Neural-network predictions (not calculations)

compound & theory & ΦBn [eV] \\
\hline
Ga (010)/HfO2 (001) (baddeleyite type) stack & ML-r2SCAN+rVV10 with HSE06 band edges & 1.52 \\
Cd (0001)/Zr-terminated orthorhombic perovskite-type SrZrO3 (101) stack & ML-r2SCAN+rVV10 with HSE06 band edges & 1.85 \\
V (110)/Sr-terminated orthorhombic perovskite-type SrHfO3 (101) stack & ML-r2SCAN+rVV10 with HSE06 band edges & 1.32 \\
Al(001) on Mg2SiO4(100) (olivine structure) & ML-r2SCAN+rVV10 with HSE06 band edges & 2.71 \\